# Predictions of a model fitted to DFT for materials that may not exist (not simulated directly)

ML-r²SCAN with HSE06 band edges predicts that the Si(111)–ScIn3 interface, with Er segregation (remark: this method failed a lab check; 4f levels left out) has an electron injection barrier of 0.23 eV.

ML-r2SCAN meta-GGA gives Mg6Zn2Sn3Ir6Pb (space group P21/m) a heat of formation of -0.36 eV atom⁻¹.

ML-r²SCAN and HSE06 predicts that Ir2O2(CN2) (space group P-3m1) has a low-frequency dielectric constant of 8.2.

ML-HSE06 hybrid DFT predicts that melt-quenched amorphous Si19.5Ti9.9Sc4.8O65.9 (remark: a learned potential made the glass) has a predicted energy gap including band tails of 4.59 eV.

ML-r2SCAN meta-GGA gives (Ba,Tb)Ox-inserted amorphous SiO2/HfO2 (inserted cations: 75% Ba, 25% Tb) (remark: a learned potential made the glass; this method failed a lab check; the HfO2 is largely crystalline) a threshold voltage shift of -1.164 V.

ML-r²SCAN+rVV10 with HSE06 band edges gives monolayer HfS2 supported on Ta(111) (remark: this method failed a lab check) an electron injection barrier of 0.45 eV.

ML-r²SCAN+D3 predicts that melt-quenched amorphous silicon-arsenic-selenium (11 at.% Si, 15 at.% As and 74 at.% Se) (remark: a learned potential made the glass) has a predicted energy gap excluding band tails of 1.79 eV.

ML-r2SCAN meta-GGA gives SrHf8C2N8 (21-1) (space group P2/c) a work function Φ of 2.29 eV.

ML-r²SCAN+rVV10 with HSE06 band edges gives monolayer BiOBr supported on VSe2 (remark: this method failed a lab check) an electron injection barrier of 0.34 eV.

an ML model of a dielectric-dependent hybrid + spin-orbit coupling gives β-B0.5Ga1.5O3/β-In0.25Ga1.75O3 on β-Al0.5In0.25Ga1.25O3(001) (remark: this method failed a lab check) a CBM of β-In0.25Ga1.75O3 relative to β-B0.5Ga1.5O3 of -0.43 eV.

ML-HSE06 hybrid DFT gives LiCuBSiO4 (space group C2221) a predicted electronic band gap of 2.88 eV.

ML-r²SCAN with HSE06's shift predicts that melt-quenched amorphous Hf29.7Al2.8Si2.1O60.9N4.6 (remark: a learned potential made the glass; this method failed a lab check) has a predicted Tauc gap energy ET of 4.67 eV.

ML-r²SCAN with HSE06's shift predicts that amorphous Zr63Si22Y15 oxide (remark: a learned potential made the glass; this method failed a lab check) has a predicted Tauc gap energy ET of 5.32 eV.

ML-r²SCAN+rVV10 predicts that BL Bi2Si4O11 (remark: this method failed a lab check) has an interfacial work of separation of 0.329 J m-2.

ML-r2SCAN meta-GGA gives Ti3NbIn2 (space group P4/mmm) a predicted electronic band gap of 0.00 eV.

an ML model of the study of a defect (r²SCAN+rVV10, against HSE06's band edges) predicts that a H interstitial defect in CsPd2S3 (space group R-3m) (remark: further charges may be stable) has an E_form (mid-gap Fermi level, growth conditions favoring the defect) of 1.24 eV.

ML-r2SCAN meta-GGA predicts that Rb2Ge4O9 (space group P63/m) has a hole mass of 3.8 m_0.

ML-HSE06 hybrid DFT predicts that La replacing In in ordered In0.5Ga0.5P (space group R3m) (remark: further charges may be stable) has an acceptor ionization energy (0/-1) of 1.83 eV.

ML-r2SCAN meta-GGA gives BaNi2In (space group R-3m) a bulk modulus B0 of 55 GPa.

ML-r²SCAN+U+rVV10 gives K2La2Zr3O10 (001) (space group I4/mmm) an ionization potential (IP) of 4.69 eV.

ML-DD-r²SCANH with spin-orbit coupling predicts that CaGe(PO4)2 (space group C2/c) has a predicted electronic band gap of 8.65 eV.

an ML model of a dielectric-dependent hybrid + spin-orbit coupling predicts that the BaHfxGe1−xO3 (x = 0.75)/SrxPb1−xTiO3 (x = 0.5) interface (substrate: CaZr0.75Ti0.25O3(001)) (remark: this method failed a lab check) has a CBM of Sr0.5Pb0.5TiO3 relative to BaHf0.75Ge0.25O3 of -2.03 eV.

ML-r²SCAN+rVV10 with HSE06 band edges predicts that Zr on Y's site in YBiSe3 (space group P21/m) (remark: further charges may be stable) has a (+1/0) CTL above the VBM of 1.62 eV.

ML-RPBE gives ZrY2N (100) (space group Cmmm) an E_ads(H) from RPBE of -0.98 eV.